Estimated by a model fitted to DFT

At the surrogate hybrid DFT (HSE06) level, the Lu–vacancy pair in Ge shows an E_bind for EF at the VBM (positive = bound) of 2.18 eV. At the estimated hybrid DFT (HSE06) level, interstitial F next to interstitial N in monoclinic HfO2 (space group P21/c) shows an E_bind for F_i′ + N_i′ → (F_i–N_i)′′ (positive = bound) of 0.18 eV. According to ML-hybrid DFT (HSE06), Hf on Zn's site next to interstitial Fe in zinc-blende ZnS (space group F-43m) has an E_bind for Hf_Zn•• + Fe_i• → (Hf_Zn–Fe_i)••• (positive = bound) of -0.83 eV. At the ML-estimated hybrid DFT (HSE06) level, a pair made of B substituting for C and Ru substituting for Si in 4H-SiC shows an E_bind for B_C′ + Ru_Si′ → (B_C–Ru_Si)′′ (positive = bound) of -0.43 eV. At the estimated hybrid DFT (HSE06) level, a pair made of the Cr interstitial and the vanadium interstitial in As1 Ga1 shows an E_bind for neutral defects (positive = bound) of 0.81 eV. At the surrogate hybrid DFT (HSE06) level, Cd on Al's site next to Cl on O's site in α-Al2O3 (space group R-3c) shows an E_bind for Cd_Al′ + Cl_O′ → (Cd_Al–Cl_O)′′ (positive = bound) of 0.35 eV. At the ML-hybrid DFT (HSE06) level, a pair made of Ti substituting for Mg and Ti substituting for Mg in Mg1 O1 shows an E_bind for Ti_Mg× + Ti_Mg• → (Ti_Mg–Ti_Mg)• (positive = bound) of 0.42 eV. At the ML-hybrid DFT (HSE06) level, a pair made of Lu substituting for Zr and a native O interstitial in monoclinic ordered Hf0.5Zr0.5O2 (space group #7) (an ordered alloy) shows an E_bind for Lu_Zr× + O_i•• → (Lu_Zr–O_i)•• (positive = bound) of 0.66 eV. At the estimated hybrid DFT (HSE06) level, C on As's site next to Hf on In's site in CuAu-I ordered InGaAs2 (space group P-4m2) (an ordered alloy) shows an E_bind for EF at the CBM (positive = bound) of 0.37 eV. According to estimated hybrid DFT (HSE06), a pair made of Ta substituting for Zr and the Fe interstitial in monoclinic ZrO2 has an E_bind for Ta_Zr× + Fe_i′′ → (Ta_Zr–Fe_i)′′ (positive = bound) of 0.45 eV. At the estimated hybrid DFT (HSE06) level, a pair made of Be substituting for Ga and Re substituting for Ga in monoclinic Ga2O3 shows an E_bind for EF at midgap (positive = bound) of 0.96 eV. According to ML-predicted hybrid DFT (HSE06), a pair made of Br substituting for O and Hf substituting for Si in α-quartz SiO2 (space group #154) has an E_bind for Br_O′ + Hf_Si× → (Br_O–Hf_Si)′ (positive = bound) of 0.82 eV. According to surrogate hybrid DFT (HSE06), a pair made of Ag substituting for Ga and a Ga vacancy defect in Ga1 N1 has an E_bind for Ag_Ga× + Vac_Ga× → (Ag_Ga–Vac_Ga)× (positive = bound) of 1.8 eV. At the surrogate hybrid DFT (HSE06) level, a pair made of Ga substituting for Mo and W substituting for Mo in molybdenite (MoS2) (space group #194) shows an E_bind for Ga_Mo× + W_Mo× → (Ga_Mo–W_Mo)× (positive = bound) of -0.08 eV. At the estimated hybrid DFT (HSE06) level, a pair made of C substituting for Sr and Re substituting for Ti in antiferrodistortive SrTiO3 shows an E_bind for C_Sr••• + Re_Ti••• → (C_Sr–Re_Ti)•••••• (positive = bound) of 0.18 eV. According to estimated hybrid DFT (HSE06), a pair made of S substituting for P and Y substituting for Ga in Ga1 P1 has an E_bind for neutral defects (positive = bound) of 0.24 eV.